Estimates, from a fitted model

For each compound: ML-estimated Young's modulus [gigapascals]; ML-estimated θ_D [kelvin]
Ti4AlP3 [P63/mmc] | 219 596
GeN3 | 130 511
Ta0.87V0.13C | 516 601
Ta0.48Fe0.52 | 268 353
Hf4NbC4N | 464 547
ordered Ta0.8Nb0.2C | 506 619
Fe6O | 177 389
VSe13 | 22.4 147
Fe2.93Ge1.07N0.86 | 224 424
Zr6Al15Re2 | 204 465
Bi0.96Si0.04 | 32.8 111
Ho2Fe15Sb9 | 128 296
Zr6V4C7N3 | 394 676
Mn2.9Ga1.1 | 159 383
Fe0.95Ni0.05 | 191 448
LaCo0.2Ni0.8PO | 126 317